ordered ZnTe0.25S0.75 in R3m, migration of the zinc vacancy, ion charge: 2, path: the easiest by ML-r2SCAN+rVV10 on a learned potential's paths → migration barrier 1.04 eV
MnFePtAl(100) in F-43m by ML-RPBE → adsorption energy of C by RPBE 1.83 eV